Approximate values from a learned model:

crystal	theory	remark	result
interface of In0.9375Ga0.0625P with GaSb (substrate: InP(001))	ML-HSE06+SOC	this method failed a lab check	ΔEc (GaSb relative to In0.9375Ga0.0625P) 0.6 eV
amorphous HfSiO4–Y3Zr interface	ML-r2SCAN meta-GGA	a learned potential made the glass	unrelaxed Wad 3.3 J m⁻²